Estimates for ideal, clean interfaces

## Ta(110) on BaO(001) (rock salt structure)
ML-r²SCAN+rVV10 results
remark: this method failed a lab check: a work of adhesion's change between two substrates
ideal work of separation (W_sep): 1.5 J/m²